At the ML-HSE06 hybrid DFT level, Sc5SbAs4 [#12] shows a predicted band gap E_g of 0.0 eV.

According to ML-HSE06 hybrid DFT, Y3Ag3SnGe3S10 [P-1] has a predicted band gap E_g of 1.9 eV.

At the ML-HSE06 hybrid DFT level, Be3Ac4O9 [#155] shows a predicted band gap E_g of 5.3 eV.

At the ML-HSE06 hybrid DFT level, Rb2KNaO2 [Ibam] shows a predicted band gap E_g of 3.3 eV.